- CaIrO4 (space group P21): ML-r2SCAN E_f -1.63 eV/atom
- MgHgSe2 (space group P3m1), Li on Hg's site, in the growth that favours it most: ML-r2SCAN+rVV10 with HSE06 band edges (remark: further charges may be stable) defect formation energy E^f for a mid-gap Fermi level 0.31 eV
- SrCaTiO₄ (space group P2₁/m): ML-r2SCAN conduction-band effective mass 0.81 mₑ
- Cs₂SbF₈ (space group C2/m), point defect V_Cs: ML-r2SCAN with HSE06 band edges (remark: further charges may be stable) donor level (0/+1) above Ev 0.96 eV
- La₃CTe (space group Pm-3m), (110) facet: ML-r2SCAN+rVV10 workfunction 2.55 eV
- La6MgSc3Ir5Ru (space group I4/mmm): ML-r2SCAN+D4 E_f -0.69 eV/atom
- MgZn₁₅Cr₂Te₁₃Se₆ (space group P2/m): ML-r2SCAN+rVV10 E_f -0.57 eV/atom
- CuIn₂Ge₂N₅ (space group Pbca), point defect Mg_Cu: ML-DD-RSH-CAM (remark: further charges may be stable) donor level (0/+1) above Ev 1.51 eV